## TmCuTe2 [P-3m1]
ML-r2SCAN+rVV10 results
maximum phonon gap: 1 cm-1